ML-DFT-r2SCAN gives a (10-11) slab of Tm-Fe-Ir compound Tm2FeIr3 (space group P63/mmc) a surface energy per unit area of 2.12 J/m².

ML-r2SCAN+rVV10 predicts that a (100) slab of magnesium cadmium telluride MgCd3Te4 (space group P-4m2) has a surface energy per unit area of 0.39 J/m².